formula; space group; system; theory; workfunction [eV]
SrPd4As2; Cmmm; (201) surface; ML-DFT-r2SCAN; 4.02